Machine-learning estimates, not calculations

1. Co(0001)/N-terminated TaN(10−12) (tungsten carbide structure) stack: estimated r2SCAN+rVV10 (remark: this method has passed no lab check, and failed one on pairs that react) work of separation 2.76 J/m²
2. AuZn(100)/cubic GaN(110): estimated r2SCAN+rVV10 (remark: this method failed a lab check: work of separation) work of separation 2.34 J/m²
3. Pb(100)/Zr5Te4(100): estimated r2SCAN+rVV10 work of separation 0.83 J/m²
4. Pm-3n Cr3Si(100) on Pm-3m NdHg(111): estimated r2SCAN+rVV10 work of separation 2.89 J/m²
5. Pmmn CuTe(001) on Fm-3m NaF(100): estimated r2SCAN+rVV10 (remark: this method failed a lab check: work of separation) work of separation 0.19 J/m²
6. Ca3WO6(010)/Ga2Se3(010): estimated r2SCAN+rVV10 work of separation 1.17 J/m²
7. P4/mmm NbIr(101) on Cmcm CaAg(010): estimated r2SCAN+rVV10 work of separation 2.37 J/m²
8. PrHg(111)/CaIn2P2(0001): estimated r2SCAN+rVV10 (remark: this method failed a lab check: work of separation) work of separation 1.95 J/m²
9. Pm-3m TiRu(110) on P63/mmc Cr2AlC(0001): estimated r2SCAN+rVV10 work of separation 5.5 J/m²
10. hexagonal Co(10-11)/LaNi2(110): estimated r2SCAN+rVV10 work of separation 3.3 J/m²
11. CaHBr(001)/Ho2O2Se(01-11): estimated r2SCAN+rVV10 work of separation 0.3 J/m²
12. P-62m Pd2Si(0001) on P63/mmc Nb2GaC(0001): estimated r2SCAN+rVV10 work of separation 4.59 J/m²
13. F-43m AlSb(100) on I-42d CuAlS2(110): estimated r2SCAN+rVV10 work of separation 0.79 J/m²
14. TaIr3(110)/Bi2SiO5(110): estimated r2SCAN+rVV10 (remark: this method failed a lab check: work of separation) work of separation 2.97 J/m²
15. Pm-3m TaIr3(100) on I41/a BaMoO4(001): estimated r2SCAN+rVV10 (remark: this method failed a lab check: work of separation) work of separation 2.08 J/m²
16. Hf(10-10)/PtS2(0001): estimated r2SCAN+rVV10 (remark: this method failed a lab check: work of separation) work of separation 3.53 J/m²
17. MoSe2(0001)/PdSe2(001): estimated r2SCAN+rVV10 work of separation 0.33 J/m²
18. Cu3Au(100)/Co2Si(001): estimated r2SCAN+rVV10 work of separation 3.43 J/m²
19. ZrRh3(111)/AlGaAs2(100) [zincblende (110)]: estimated r2SCAN+rVV10 (remark: this method failed a lab check: work of separation) work of separation 2.82 J/m²
20. CuAu(110)/Nb3Se4(10-10): estimated r2SCAN+rVV10 work of separation 1.55 J/m²
21. Fm-3m Au(100) on P-43m Cu3TaSe4(110): estimated r2SCAN+rVV10 (remark: this method failed a lab check: work of separation) work of separation 1.02 J/m²
22. VTc(111)/InTe(100): estimated r2SCAN+rVV10 work of separation 2.54 J/m²
23. Ti2GaN(0001)/Ru2B3(10-11): estimated r2SCAN+rVV10 work of separation 6.01 J/m²
24. NiSi3P4(100)/Ca3VN3(100): estimated r2SCAN+rVV10 work of separation 1.57 J/m²